Cd4SeS3 (space group Pmn21), interstitial Bi
functional: an ML model of the study of a defect (r2SCAN, against HSE06's band edges)
remark: further charges may be stable
defect formation energy at mid-gap under the most favorable growth conditions: 2.00 eV